Predictions of a model fitted to DFT for materials that may not exist.

When valentinite-structured Sb2O3(100) covered by Cd(0001) is calculated with ML-r²SCAN+rVV10 (remark: this method failed a lab check), the work of interfacial separation per unit area is 0.25 J/m2.
We ran ML-r²SCAN+rVV10 on CdSbAs3P15 [R-3c] and found that its enthalpy of formation is 0.05 eV per atom.
When orthorhombic BiVO4(010)/rhombohedral Ga2O3(01-12) is calculated with ML-r²SCAN+rVV10 with HSE06 band edges, the barrier height for holes going from BiVO4 to Ga2O3 is 0.48 eV.
We ran an ML model of a learned potential on amorphous Ge65Sr35 oxide and found that its density is 3.94 g/cm^3.
We ran ML-r²SCAN+rVV10 with HSE06 band edges on R-3c IrF3(01-12) on Fm-3m PrN(100) (remark: 4f levels left out) and found that its barrier height for holes going from IrF3 to PrN is -0.91 eV.
When an OsRu electrode on a-ZrO2 is calculated with ML-DFT-r2SCAN (remark: a learned potential made the glass; this method failed a lab check), the effective work function (EWF) is 4.51 eV.
We ran ML-r²SCAN+rVV10 with HSE06 band edges on tetragonal Ga2AsP(100) [zincblende (110)]/SnSe(100) [Pnma] and found that its barrier height for holes going from Ga2AsP to SnSe is -0.03 eV.
When the (112) face of Co2AgAl3 [#123] is calculated with ML-DFT-r2SCAN, the work function φ is 4.61 eV.
We ran ML-r²SCAN with HSE06 band edges on the V2C/CdZnTe2(110) metal-semiconductor junction (remark: this method failed a lab check) and found that its n-type barrier height is 0.35 eV.
When MgZn2CdS4O16 [#15] is calculated with ML-DFT-r2SCAN (remark: without LO-TO splitting), the top zone-centre optical mode is 1251 cm^-1.
We ran ML-r²SCAN+rVV10 on the (11-20) face of Ta2Th [#191] and found that its work function φ is 3.86 eV.
We ran ML-r²SCAN with HSE06's shift on amorphous Ta46La33Zr21 oxide (remark: a learned potential made the glass; this method failed a lab check) and found that its estimated Eg (Tauc) is 4.99 eV.
When the (110) face of CuZn4 [#69] is calculated with ML-DFT-r2SCAN, the work function φ is 4.45 eV.
When Si0.78125Ge0.21875/Si0.1875Ge0.8125 on Ge(110) is calculated with ML-HSE06 with spin–orbit coupling (remark: this method failed a lab check), the barrier height for holes going from Si0.78125Ge0.21875 to Si0.1875Ge0.8125 is -0.33 eV.
We ran ML-DFT-r2SCAN on amorphous SiO2/HfO2 with an oxide layer of 75% Ca and 25% Ti (remark: a learned potential made the glass; this method failed a lab check; the HfO2 is largely crystalline) and found that its Vth change is -0.660 V.
When Ti-terminated 312 MAX-structured Ti3AlC2(0001) covered by CuAu(101) is calculated with ML-r²SCAN+rVV10 (remark: this method failed a lab check), the work of interfacial separation per unit area is 4.18 J/m2.
When Sr2TiGeN4 [#31] is calculated with ML-DFT-r2SCAN, the K0 is 108 GPa.
We ran ML-DFT-r2SCAN on Cu6AlO8Br [#166] and found that its enthalpy of formation is -1.07 eV per atom.
We ran ML-r²SCAN+rVV10 on cubic GaP(110) on top of cubic SrTe(100) (remark: this method failed a lab check) and found that its interface separation energy is 0.34 J/m2.
We ran ML-r²SCAN+rVV10 on monolayer SnO on Co(0001) and found that its unrelaxed interfacial cleavage energy is 1.58 J/m2.
When La3LiGeS7 [#1] is calculated with ML-DFT-HSE06, the estimated band gap is 2.98 eV.
When a Ni(111) contact to 1L-SnO is calculated with ML-r²SCAN+rVV10, the unrelaxed interfacial cleavage energy is 1.76 J/m2.
When In and Ru on each other's sites in SrRuIn2 [#63] (charge: 0) is calculated with ML-DFT-r2SCAN, the formation energy of a close antisite pair is 1.26 eV.
When the PtAl2/AlGaSb2(001) metal-semiconductor junction is calculated with ML-DFT-r2SCAN, the interfacial energy σ is 0.81 J/m2.
We ran ML-r²SCAN with HSE06's shift on (ZrO2)0.54(SrO)0.31(Y2O3)0.149 glass (remark: a learned potential made the glass; this method failed a lab check) and found that its estimated Eg (Tauc) is 5.26 eV.
We ran ML-DFT-r2SCAN on Y2ZnF8 [#82] (remark: without LO-TO splitting) and found that its top zone-centre optical mode is 509 cm^-1.
We ran ML-r²SCAN with HSE06 band edges on ScPt on CdTe(001) (remark: this method failed a lab check) and found that its n-type barrier height is 0.27 eV.
When HgGaAlO4 [#74] is calculated with ML-DFT-r2SCAN, the effective mass of electrons is 0.257 m_0.
We ran ML-HSE06 with spin–orbit coupling on In0.25Al0.0625Ga0.6875Sb/In0.3125Ga0.6875Sb on Al0.9375Ga0.0625Sb(001) (remark: this method failed a lab check) and found that its barrier height for electrons going from In0.25Al0.0625Ga0.6875Sb to In0.3125Ga0.6875Sb is -0.08 eV.
We ran ML-DFT-r2SCAN on a Ba3Bi electrode on a-Al2O3 (remark: a learned potential made the glass; this method failed a lab check) and found that its effective work function (EWF) is 3.21 eV.
When amorphous Ti55Ge37Al8 oxynitride with 31% N is calculated with ML-DFT-r2SCAN (remark: a learned potential made the glass), the estimated electronic gap counting tail states is 2.16 eV.
We ran ML-r²SCAN+rVV10 on Hf2Be4As3P5 [#5] and found that its shear modulus G is 64 GPa.